Estimates, from a fitted model

# ML-estimated band gap [eV]; ML-estimated atomic volume Ω [Å³]
Cu2Fe2Ca3S2O5 1.20 13.69
AgTl3Ta2Se12 1.06 27.0
K0.08Li0.92YbP2O7 3.85 12.49
Ga2AsS4 2.56 23.1
RbYTe1.4Se0.6O6 3.81 17.54
potassium metathiosilicate (K2SiS3) 3.75 27.0
CdGa1.96Al0.04S4 3.46 22.4
Pd3Fe4CaO12 0.79 10.28
CuNb0.98Zr0.02N2 1.39 12.39
Co0.96Hg0.04Cr2S4 0.91 17.10
Cd3CeAs3 0.39 25.0
W2BiGdO9 3.49 13.88
RbCoBr0.08Cl2.92 3.40 25.6
SeS2SbAs2Rh3 0.99 17.40
Y3GaS5.9Se0.1 2.80 22.6
Si0.05Ge0.95Te 0.68 27.3
Hg0.84Cd0.16S [F-43m, No. 216] 0.97 25.0
C24H10I10Hg0.85Cd0.15 1.89 18.81
Ba0.4Sr1.6ZnWO6 3.63 12.79
HfHgAg2S4 [Pmn2_1, No. 31] 1.87 23.1
Sr1.9Ca0.1NiWO6 3.16 12.23
Y2SeS2 2.87 25.5
B0.25Tb0.75VO4 [I4_1/amd, No. 141] 3.31 12.95
Ba2MnAg0.372Au1.488Se2O2 1.10 20.5
Zn2N0.99O0.01Br 3.24 18.21
La2Se2.92S0.08 1.97 27.3
FeMnN2 0.41 10.30
TaInS4 [P2/c, No. 13] 1.50 21.6
RbGdSe2O8 4.68 15.72
In0.62Ga0.38As0.4P0.6 1.40 24.2
Ca3Si0.6Ge0.4O [Pnma, No. 62] 0.83 21.3
Ca5Ho8Co4O21 2.64 12.61